Properties predicted by machine learning for materials that may not exist (not simulated directly)

crystal  space group  system  method  remark  result
Si(110) covered by V2Ga5, with segregated Hf  -  -  ML-r²SCAN with HSE06 band edges  this method failed a lab check  n-type Schottky barrier 0.45 eV
glassy TeMgLaOxNy (Te:Mg:La = 90:7:3, O:N = 72:28)  -  -  ML-DFT-r2SCAN  a learned potential made the glass  predicted Eg (with band tails) 1.90 eV
SrTiGeO5  C2/c, No. 15  (110) surface plane  ML-r²SCAN+rVV10  -  ionization potential 6.77 eV
MnZn2  I41/amd, No. 141  (116) surface plane  ML-DFT-r2SCAN  -  surface energy per unit area 1.23 J/m²
GeBr2 (germanium(II) bromide)  Pnma, No. 62  -  ML-r²SCAN+rVV10  -  hole effective mass 1.60 m₀
Nb2S9  P-1  (01-1) surface, from the bulk band edges  ML-r²SCAN+rVV10  -  ionization potential 5.12 eV
Mg3TlTcP3O15  Pmm2, No. 25  -  ML-DFT-r2SCAN  -  shear modulus 50 GPa
CdSe/Mg0.6875Zn0.3125Te heterojunction, (001) orientation, at the in-plane lattice constant of MgS0.3125Te0.6875  -  -  ML-HSE06 with spin–orbit coupling  this method failed a lab check  CBO (Zn0.3125Mg0.6875Te relative to CdSe) 1.55 eV
a-SiO2/(Ac,Pm)Ox/a-HfO2 (Ac:Pm = 50:50 in the interlayer)  -  -  ML-DFT-r2SCAN  a learned potential made the glass; this method failed a lab check; the HfO2 is largely crystalline  threshold voltage shift ΔVth -0.585 V
Ba3P2Se8  P21/c  Ca on Ba's site, in the growth that favours it most  ML-r²SCAN+rVV10 with HSE06 band edges  further charges may be stable  defect formation enthalpy with the Fermi energy at midgap 0.43 eV
CaAlAg2Sn2  P2, No. 3  (101) surface plane  ML-RPBE  -  DFT-RPBE adsorption energy E_ads of Cl -1.61 eV
NaPdIO6  P312, No. 149  neutral vacant O site (Va_O), O-rich conditions  ML-DFT-HSE06  -  formation energy 1.66 eV